amorphous Al50Mg27Ca14Si9 oxynitride with 15% N by ML-r2SCAN+rVV10 (remark: a learned potential made the glass) => average bond distance 1.97 angstrom
AgCuPuS3 (Cmcm, #63) by ML-r2SCAN+rVV10 => energy separation to the next conduction band of the same spin 0.0 eV
NaAgS (Pnma), (100) surface, from the bulk band edges by ML-r2SCAN meta-GGA => conduction band minimum below the vacuum level 2.2 eV
K2O8PbZr3 (R3m, #160) by ML-r2SCAN meta-GGA => m_h* (ab plane) 2.8 m₀
La2ZnNiS5 (Pbcm) by ML-r2SCAN meta-GGA => Poisson's ratio ν 0.29
K2PbPuSe4 (Cc, #9) by ML-r2SCAN+rVV10 shifted to the HSE06 gap => energy at which direct absorption first reaches 1 per micrometre 1.1 eV
Pt(001) on Zr-ended ZrB2(0001) (aluminium diboride structure) by ML-r2SCAN+rVV10 (remark: this method failed a lab check) => equilibrium wetting angle θ_eq 0 °
AgLiO (Pmn2_1, #31) by ML-r2SCAN meta-GGA => non-SOC r2SCAN band gap 1.0 eV